F diffusion via vacancies in BaPF (space group P222₁) (ion charge: -1, path: the easiest) was studied in ML-r2SCAN on a learned potential's paths, where its migration barrier equals 1.02 eV.
Within ML-r2SCAN on a learned potential's paths, N diffusion via vacancies in Hf₄AlN₃ (space group P6₃/mmc) (path: the easiest) is found to have a migration barrier of 3.56 eV.
Within ML-r2SCAN on a learned potential's paths, Srᵢ migration in Cu₂Sr₃Si₃ (space group Cmcm) (path: the easiest) is found to have a migration barrier of 0.43 eV.
Ag diffusion via vacancies in Sc₂Ag₂TeS₃ (space group C2) (ion charge: 1, path: the easiest) was studied in ML-HSE06 on a learned potential's paths, where its migration barrier equals 0.28 eV.
Within ML-r2SCAN+rVV10 on a learned potential's paths, Oᵢ migration in bismuth triborate (BiB₃O₆) (space group Pmm2) (path: the easiest) is found to have a migration barrier of 0.65 eV.
O diffusion via vacancies in gadolinium vanadate (GdVO₄) (space group Ia3̄d) (ion charge: -2, path: the easiest) was studied in ML-r2SCAN on a learned potential's paths, where its migration barrier equals 0.61 eV.
Within ML-r2SCAN on a learned potential's paths, Zn migration by the vacancy mechanism in Zn2(PO4)F (space group C2/c) (charge: 2, path: the easiest) is found to have a migration barrier of 0.66 eV.
Within ML-r2SCAN+rVV10 on a learned potential's paths, Mg diffusion via vacancies in Co₂MnMg₃ (space group Fd3̄m) (path: the easiest) is found to have a migration barrier of 0.51 eV.
Within ML-r2SCAN on a learned potential's paths, B diffusion via vacancies in chromium monoboride (CrB) (space group Pnma) (path: the easiest) is found to have a migration barrier of 1.09 eV.
S diffusion via vacancies in HfNiS₃ (space group R3̄) (ion charge: -2, path: the easiest) was studied in ML-HSE06 on a learned potential's paths, where its migration barrier equals 1.39 eV.
Cu diffusion via vacancies in AlCu₃Te₄ (space group I4̄2m) (path: the easiest) was studied in ML-r2SCAN on a learned potential's paths, where its migration barrier equals 0.72 eV.
N diffusion via vacancies in Cr₁₂Ca₈P₃N₁₁ (space group P6₃mc) (path: the easiest) was studied in ML-r2SCAN on a learned potential's paths, where its migration barrier equals 1.91 eV.
Within ML-r2SCAN on a learned potential's paths, Cr migration by the vacancy mechanism in Ti3Cr4 (space group Immm) (path: the easiest) is found to have a migration barrier of 1.15 eV.
Within ML-r2SCAN on a learned potential's paths, O migration by the vacancy mechanism in Cu2Cd2O5 (space group R-3m) (path: the easiest) is found to have a migration barrier of 0.92 eV.
Mg diffusion via vacancies in MgCuNaTe₂ (space group P3m1) (ion charge: 2, path: the easiest) was studied in ML-r2SCAN on a learned potential's paths, where its migration barrier equals 0.73 eV.
Ge diffusion via vacancies in KGeSe₃ (space group Cc) (ion charge: 2, path: the easiest) was studied in ML-r2SCAN on a learned potential's paths, where its migration barrier equals 0.81 eV.